Machine-learning estimates, not calculations

Formula	Space group	System	Functional	Remark	Result
α-alumina	#167	Ga(O)-N(O) pair	surrogate DFT-HSE06	-	binding energy (positive if they attract) (Ga_O(-1) + N_O(-1) → Ga_O–N_O(-2)) -0.04 eV
ordered zinc-blende InGaAs₂	-	B interstitial migration, q = -1	ML-predicted DFT-HSE06	-	migration barrier 1.06 eV
4H-SiC	P63mc	Ga on Si's site next to interstitial N	estimated DFT-HSE06	-	binding energy (positive if they attract) (Fermi level at the valence band's top) 1.15 eV
cubic diamond (carbon)	-	Beᵢ-Hᵢ pair	ML-predicted DFT-HSE06	-	binding energy (positive if they attract) (Be_i(+1) + H_i(0) → Be_i–H_i(+1)) 1.36 eV
beta-Ga2O3	C2/m	Cd on Ga's site next to Hf on Ga's site	surrogate DFT-HSE06	-	binding energy (positive if they attract) (between neutral defects) 3.8 eV
bixbyite indium oxide	-	Br(O)-Niᵢ pair	ML-predicted DFT-HSE06	-	binding energy (positive if they attract) (between neutral defects) 0.17 eV
diamond cubic silicon	#227	B(Si)-Ga(Si) pair	ML-DFT-HSE06	-	binding energy (positive if they attract) (B_Si(-1) + Ga_Si(-1) + h⁺ → B_Si–Ga_Si(-1)) -0.02 eV
α-germanium	-	B(Ge)-Pd(Ge) pair	ML-DFT-HSE06	shallow levels aren't counted	transition level below conduction band (0/-1) 0.48 eV
anatase (titanium dioxide)	-	C(O)-F(O) pair	ML-predicted DFT-HSE06	-	binding energy (positive if they attract) (C_O(+6) + F_O(+1) → C_O–F_O(+7)) -0.64 eV
β-Si3N4	P63/m	C on Si's site next to Na on Si's site	ML-DFT-HSE06	-	binding energy (positive if they attract) (Fermi level at mid-gap) 1.15 eV
monoclinic HfO2	P21/c	Ba on Hf's site next to La on Hf's site	surrogate DFT-HSE06	-	binding energy (positive if they attract) (Ba_Hf(+1) + La_Hf(0) → Ba_Hf–La_Hf(+1)) 0.46 eV
wurtzite zinc oxide	#186	O(Zn)-Znᵢ pair	ML-DFT-HSE06	-	binding energy (positive if they attract) (O_Zn(0) + Zn_i(+2) → O_Zn–Zn_i(+2)) 1.9 eV
cubic yttrium oxide	#206	Ba(Y)-Sn(Y) pair	estimated DFT-HSE06	shallow levels aren't counted	transition level above valence band (0/-2) 4.25 eV
wurtzite gallium nitride	#186	B(Ga)-La(Ga) pair	estimated DFT-HSE06	-	binding energy (positive if they attract) (Fermi level at the conduction band's bottom) 0.57 eV
2H-WSe2	P63/mmc	Al on W's site next to a vacancy of Se	ML-predicted DFT-HSE06	-	binding energy (positive if they attract) (Al_W(-2) + v_Se(0) → Al_W–v_Se(-2)) 0.49 eV
monoclinic zirconia	#14	Y(Zr)-Oᵢ pair	ML-estimated DFT-HSE06	-	binding energy (positive if they attract) (Y_Zr(-1) + O_i(0) → Y_Zr–O_i(-1)) 0.28 eV